{"compound": "Ga2SeTe2", "space_group": "Imm2", "system": "at 300 K", "method": "ML-DFT-r2SCAN", "κ_lat without phonon-isotope scattering [W m⁻¹ K⁻¹]": 4.6}
{"compound": "Mn3Ge6Rh6Pb2Se20", "space_group": "Pmc2_1, orthorhombic", "system": "at 300 kelvin", "method": "ML-DFT-r2SCAN", "κ_lat without phonon-isotope scattering [W m⁻¹ K⁻¹]": 1.12}
{"compound": "NaMg2GaTe4", "space_group": "I-42m, tetragonal", "method": "ML-DFT-r2SCAN", "average lattice thermal conductivity κ_L at 300 K without isotope scattering (Boltzmann transport equation, r2SCAN) [W m⁻¹ K⁻¹]": 2.37}
{"compound": "In5Os(BO3)6", "space_group": "P213", "system": "at 300 K", "method": "ML-DFT-r2SCAN", "κ_lat without phonon-isotope scattering [W m⁻¹ K⁻¹]": 4.4}
{"compound": "Zn16SnSi7O40", "space_group": "Cm", "system": "temperature: 300", "method": "ML-DFT-r2SCAN", "average lattice thermal conductivity κ_L at 300 K without isotope scattering (Boltzmann transport equation, r2SCAN) [W m⁻¹ K⁻¹]": 3.04}
{"compound": "AgNaFe2O4", "space_group": "P-6m2, hexagonal", "system": "at 300 kelvin", "method": "ML-r²SCAN+U", "κ_lat without phonon-isotope scattering [W m⁻¹ K⁻¹]": 13.9}
{"compound": "SrAu2O4", "space_group": "I41/a", "method": "ML-DFT-r2SCAN", "average lattice thermal conductivity κ_L at 300 K without isotope scattering (Boltzmann transport equation, r2SCAN) [W m⁻¹ K⁻¹]": 15.7}
{"compound": "Be2ZnGeO4", "space_group": "I4/mcm, tetragonal", "method": "ML-DFT-r2SCAN", "average lattice thermal conductivity κ_L at 300 K without isotope scattering (Boltzmann transport equation, r2SCAN) [W m⁻¹ K⁻¹]": 9.6}
{"compound": "BeCdPt6S8", "space_group": "P4_2/mmc, tetragonal", "system": "at 300 kelvin", "method": "ML-DFT-r2SCAN", "κ_lat without phonon-isotope scattering [W m⁻¹ K⁻¹]": 18.3}
{"compound": "Li2SrCdAs2", "space_group": "Cmcm", "system": "at 300 K", "method": "ML-r²SCAN+rVV10", "κ_lat without phonon-isotope scattering [W m⁻¹ K⁻¹]": 2.49}
{"compound": "Na8TiZn3Si3TeO18", "space_group": "Pc", "system": "at 300 K", "method": "ML-DFT-r2SCAN", "κ_lat without phonon-isotope scattering [W m⁻¹ K⁻¹]": 1.71}
{"compound": "GeTe2S6", "space_group": "C2/m, monoclinic", "system": "at 300 kelvin", "method": "ML-r²SCAN+rVV10", "κ_lat without phonon-isotope scattering [W m⁻¹ K⁻¹]": 2.82}